Estimates, from a fitted model

For each compound: ML-estimated fundamental band gap [eV]; ML-estimated Debye temperature θ_D [K]; ML-estimated static dielectric constant; ML-estimated Young's modulus [GPa]
P₂H₈IrCl₆ | 4.1 190 4.5 14
K₂Zn₃O₈ | 3.3 328 7.2 58
Tl₂ZnSiTe₄ | 1.0 138 24 29
Li₃Co₄NiO₈ | 1.6 552 14 200
K₂SI₂Br₄ (Fm-3m) | 1.8 132 10 18
LiMg₂InS₄ | 3.9 320 7.1 48
Cs2MnSc0.08Bi1.92S5 | 1.2 173 22 37
GaAlS₃ | 3.4 334 9 63